Estimated by a model fitted to DFT

estimated HSE06 gives Y on In's site next to interstitial F in zinc-blende InP [F-43m] a binding energy (positive if they attract) (Y_In(0) + F_i(+1) → Y_In–F_i(+1)) of 0.37 eV.
estimated HSE06 gives the Cd_Si-V_O pair in α-quartz SiO2 [P3221] an energy released by the reaction Cd_Si(0) + v_O(+2) → Cd_Si–v_O(+2) of 2.92 eV.
ML-predicted HSE06 predicts that the C interstitial as a nearest neighbour of substitutional C on the Se site in 2H-WSe2 has a E_B (neutral) of 4.09 eV.
ML-HSE06 predicts that vanadium at the Si position paired with a Fe interstitial defect in 4H-silicon carbide has a binding energy (positive if they attract) (vanadium_Si(+1) + Fe_i(+1) → vanadium_Si–Fe_i(+2)) of 0.34 eV.
surrogate HSE06 gives Te in place of one O atom paired with a Cu atom at an interstitial site in monoclinic HfO2 [P21/c] a binding energy of the pair in charge state -1 of 1.04 eV.
ML-estimated HSE06 predicts that Be on In's site next to Ga on In's site in bixbyite In2O3 [Ia-3] has a fixed-charge binding energy for Be_In(0) + Ga_In(0) → Be_In–Ga_In(0) of 0.12 eV.
ML-HSE06 gives Fe at a site normally held by Zn with Be at a site normally held by Ga as its nearest neighbour in crystalline InGaZnO4, with Ga and Zn ordered in rows a binding energy (positive if they attract) (between neutral defects) of 1.88 eV.
ML-estimated HSE06 predicts that O at an interstitial site paired with the Al_Zr substitutional defect at nearest-neighbour distance in monoclinic ZrO2 [P21/c] has a complex binding energy for total charge +2 of 1.25 eV.
ML-HSE06 predicts that N on Te's site next to Re on Zn's site in ZnTe [F-43m] has a binding energy (positive if they attract) (N_Te(-1) + Re_Zn(-1) → N_Te–Re_Zn(-2)) of -0.02 eV.
estimated HSE06 predicts that substitutional Sn on the Al site and Ag occupying one Al site on neighbouring sites in α-Al2O3 has a binding energy of the pair in charge state 0 of 0.68 eV.
ML-estimated HSE06 gives an interstitial O atom as a nearest neighbour of Se occupying one As site in zinc-blende GaAs a binding energy (attraction positive) for Se_As(+1) + O_i(0) → Se_As–O_i(+1) of 0.11 eV.
ML-estimated HSE06 gives a single O vacancy as a nearest neighbour of the Sb-on-Mg substitution in MgO [Fm-3m] a fixed-charge binding energy (q = +2) of 0.82 eV.